Approximate values from a learned model for possibly hypothetical materials

- Cs5 In1 Te3 (No. 1): ML-r2SCAN εs 9.2
- K2 P2 V1 (No. 63): ML-r2SCAN εs 12.0
- RbNdTa2O7 (P4/mmm): ML-r²SCAN and HSE06 εs 36.7
- SrCuLaTe2S (C2): ML-r²SCAN and r²SCAN+rVV10 εs 16.0
- Al7 N11 P2 W1 (No. 19): ML-r2SCAN εs 10.9
- Ge1 Li2 S4 Sn1 (No. 8): ML-r²SCANh εs 22.0
- Cu1 K2 Se4 Ta1 (No. 167): ML-HSEsol εs 7.2
- SrAlAsS (Cmc21): ML-r2SCAN εs 11.8